Estimates, from a fitted model

For each compound: ML-estimated atomic volume [Å³ per atom]; ML-estimated heat of formation [eV/atom]
TbPaS₄ = 22 -2.0
ThNBr = 22 -2.2
RbNa₃Np₄U₄H₄O₂₆ = 14.0 -2.8
Ca₃ThNi₃C₄ = 16.1 -0.33
Sr₃NpRuO₇ = 14.3 -2.9
BaThP₂S₈ = 25 -1.3
Rb3UF7 = 19.6 -3.5
Y₂Np = 30 -0.03
UKCuO3 (space group Cmcm) = 15.7 -2.6
CdUB₂O₇ = 12.1 -2.6
K3Pu0.94Tb0.06S8P2 (space group P21/c) = 26 -1.2
Th₆Sc₃P₁₁ = 22 -1.6
Na8Dy2UF20 = 13.7 -3.5
Cs4ThW4O16 = 18.5 -2.6
NpSiH₅OF₅ = 11.0 -2.2
UNi = 17.6 -0.20
K₃PaPd₂F₁₂ = 15.8 -2.9
PuClS = 23 -2.3
U₃₃Fe₁₃B₁₈N₃₄ (space group Im-3m) = 12.6 -1.2
UWO = 15.3 -1.5
CePo = 35 -1.4
ThSrMo3O12 = 15.0 -2.6